| compound | symmetry | theory | electron effective mass [m_e] |
|---|---|---|---|
| SrF2·6H2O | P321 | ML-r2SCAN+rVV10 | 0.53 |
| KNaBeH4 | P63 | ML-DFT (r2SCAN) | 0.96 |
| C12H13FO6 | P-1 | ML-r2SCAN+rVV10 | 7.8 |
| Ba4Nb2Zn3Te3O9 | P63mc | ML-DFT (r2SCAN) | 1.75 |
| LiB6H10C7 | P-1 | ML-HSE06 with spin-orbit coupling where it matters, over all directions | 4.0 |
| Tl2Hg3Br8 | C2/m | ML-r2SCAN+rVV10 | 0.61 |
| neodymium orthochromite (NdCrO3) | R-3c | ML-r2SCAN+U | 1.06 |
| SrZn2As2 | P-3m1 | ML-r2SCAN+rVV10 | 0.183 |